## Sc4Rh2ZnMg intermetallic [R-3m]
ML-r2SCAN results
plasma frequency: 3.9 eV

## Cu3Au-type Pb3Na
ML-r2SCAN results
plasma frequency: 7.1 eV

## Mn3Nb19CrMo16 intermetallic [Pmmm]
ML-r2SCAN results
plasma frequency: 4.7 eV

## magnesium yttrium phosphide (Mg7YP2) [I4/mmm]
ML-r2SCAN results
plasma frequency: 4.1 eV

## Ir4Rh5Pd2 intermetallic [C2/m]
ML-r2SCAN results
plasma frequency: 5.4 eV

## Sm2NiCu3Ga4 intermetallic [P-4m2]
ML-r2SCAN results
plasma frequency: 5.1 eV

## Al6PdFe5 intermetallic [Immm]
ML-r2SCAN results
plasma frequency: 2.6 eV

## Ti2MnFe intermetallic [P4/mmm]
ML-r2SCAN results
plasma frequency: 4.8 eV